# Properties predicted by machine learning for materials that may not exist (not simulated directly)

La2PtZn3Al4 intermetallic (P-4m2, no. 115) by ML-r2SCAN => intraband plasma frequency 4.44 eV
Hf7ZrTa7NbC16 (I4_1/amd, no. 141) by ML-r2SCAN => modulus of rigidity 220 GPa
Y3RuIn3Al2 intermetallic (P-62m, no. 189) by ML-r2SCAN => intraband plasma frequency 2.86 eV
GaN channel with an a-Si0.6N0.4O2.2 dielectric by ML-r²SCAN with hybrid band edges (remark: a learned potential made the glass; this method failed a lab check) => electron barrier height 3.01 eV